# Output of a DFT surrogate (not first-principles results)

When melt-quenched amorphous tantalum germanium aluminum oxide (Ta0.44Ge0.33Al0.23O2.105) is calculated with ML-DFT-r2SCAN (remark: a learned potential made the glass), the predicted bandgap with tail states is 3.78 eV.